| crystal | symmetry | method | bulk modulus B [GPa] |
|---|---|---|---|
| ScZr3Rh12 | No. 123 | ML-r2SCAN | 224 |